compound & space group & functional & result \\
\hline
Ni2Mn3As(PO4)6 & P1 & ML-r2SCAN+U & speed of sound (longitudinal) 7.5 km s⁻¹ \\
CeTi2Rh6Br3 & P2_1/m & ML-r2SCAN & square root of the mean-square Fermi velocity 2.0 ×10⁵ m/s \\